Q: What does ML-r2SCAN+rVV10 give for glassy Zn0.8Si0.2O0.247N0.635 (remark: a learned potential made the glass)?
A: The formation energy is -0.9 eV atom⁻¹.

Task: estimate the ML-r2SCAN result for melt-quenched amorphous Nb44Hf40Ni16 (at.%) (remark: a learned potential made the glass).
Answer: formation energy 0.0 eV atom⁻¹

Task: estimate the ML-r2SCAN+rVV10 result for glassy Ga4Ge4Te83S9 (at.%) (remark: a learned potential made the glass).
Answer: formation energy 0.0 eV atom⁻¹

Task: estimate the ML-r2SCAN+rVV10 result for amorphous In40As31Ta29 oxide (remark: a learned potential made the glass).
Answer: formation energy -2.2 eV atom⁻¹

Q: What does ML-r2SCAN+rVV10 give for amorphous Si67Ir18Ni15 oxide (remark: a learned potential made the glass)?
A: The formation energy is -2.6 eV atom⁻¹.

Task: estimate the ML-r2SCAN result for melt-quenched amorphous Fe49Hf20Co16Ni15 (at.%) (remark: a learned potential made the glass).
Answer: formation energy 0.0 eV atom⁻¹

Task: estimate the ML-r2SCAN+rVV10 result for glassy B0.77Ca0.23O0.722N0.442 (remark: a learned potential made the glass).
Answer: formation energy -2.1 eV atom⁻¹

Task: estimate the ML-r2SCAN+rVV10 result for glassy (SnO2)0.76(PbO)0.24 (remark: a learned potential made the glass).
Answer: formation energy -1.7 eV atom⁻¹

Task: estimate the ML-r2SCAN+rVV10 result for glassy (Al2O3)0.38(SiO2)0.45(P2O5)0.171 (remark: a learned potential made the glass).
Answer: formation energy -2.9 eV atom⁻¹

Q: What does ML-r2SCAN+rVV10 give for glassy (In2O3)0.449(SnO2)0.333(SiO2)0.217 (remark: a learned potential made the glass)?
A: The formation energy is -2.0 eV atom⁻¹.

Q: What does ML-r2SCAN+rVV10 give for amorphous Ge66In10S24 (remark: a learned potential made the glass)?
A: The formation energy is 0.0 eV atom⁻¹.

Q: What does ML-r2SCAN+rVV10 give for amorphous Bi72Ta28 oxide (remark: a learned potential made the glass)?
A: The formation energy is -1.9 eV atom⁻¹.

Q: What does ML-r2SCAN+rVV10 give for amorphous Si40Y32Al28 oxynitride with 28% N (remark: a learned potential made the glass)?
A: The formation energy is -2.8 eV atom⁻¹.

Q: What does ML-r2SCAN+rVV10 give for glassy Si84C16 (at.%, 2.592 g/cc) (remark: a learned potential made the glass)?
A: The formation energy is 0.3 eV atom⁻¹.

Task: estimate the ML-r2SCAN+rVV10 result for amorphous Al64Na19B17 oxide (remark: a learned potential made the glass).
Answer: formation energy -3.0 eV atom⁻¹

Q: What does ML-r2SCAN give for melt-quenched amorphous Zr52Ni9Si22B17 (at.%) (remark: a learned potential made the glass)?
A: The formation energy is -0.5 eV atom⁻¹.